Surrogate-model predictions for real and hypothetical materials

According to ML-r2SCAN, HfIrCu in Pnma has a resistivity–mean free path product along the worst axis of 21.0 ×10⁻¹⁶ Ω m².

At the ML-r2SCAN level, Y4Al8Ni2Ge8Pd in Pm shows a resistivity–mean free path product along the worst axis of 105 ×10⁻¹⁶ Ω m².

According to ML-r2SCAN, TiV2Tc2Co in Pmma has a resistivity–mean free path product along the worst axis of 20.0 ×10⁻¹⁶ Ω m².

According to ML-r2SCAN, Cs3KCd2Br9 in P-3m1 has a resistivity–mean free path product along the worst axis of 277 ×10⁻¹⁶ Ω m².

At the ML-r²SCAN+rVV10 level, Ba6PdN in R3m shows a resistivity–mean free path product along the worst axis of 79 ×10⁻¹⁶ Ω m².

At the ML-r2SCAN level, Sc5RuPt4 in P4/mmm shows a resistivity–mean free path product along the worst axis of 14.6 ×10⁻¹⁶ Ω m².

According to ML-r²SCAN+rVV10, Ba12SbAs6P2Se3 in Pmmm has a resistivity–mean free path product along the worst axis of 232 ×10⁻¹⁶ Ω m².

At the ML-r2SCAN level, Hf3Cu2Mn7 in R-3m shows a resistivity–mean free path product along the worst axis of 29.8 ×10⁻¹⁶ Ω m².

According to ML-r2SCAN, Ti4Mn2Si3Sn3 in P63/mmc has a resistivity–mean free path product along the worst axis of 35.2 ×10⁻¹⁶ Ω m².

According to ML-r2SCAN, ordered IrGe0.75Si0.25 in Pm has a resistivity–mean free path product along the worst axis of 32.8 ×10⁻¹⁶ Ω m².

According to ML-r2SCAN, Bi6C2Se3O in C2/m has a resistivity–mean free path product along the worst axis of 145 ×10⁻¹⁶ Ω m².

According to ML-r2SCAN, Co2PdPtGe2 in P4mm has a resistivity–mean free path product along the worst axis of 25.2 ×10⁻¹⁶ Ω m².

According to ML-r2SCAN, Rh8Pd2Pt in Cm has a resistivity–mean free path product along the worst axis of 6.8 ×10⁻¹⁶ Ω m².

At the ML-r2SCAN level, Mg3NiPb in C2/m shows a resistivity–mean free path product along the worst axis of 24.3 ×10⁻¹⁶ Ω m².

At the ML-r2SCAN level, PrNiGa in Pnma shows a resistivity–mean free path product along the worst axis of 27.7 ×10⁻¹⁶ Ω m².

At the ML-r2SCAN level, CoCuGa2 in P-1 shows a resistivity–mean free path product along the worst axis of 44.3 ×10⁻¹⁶ Ω m².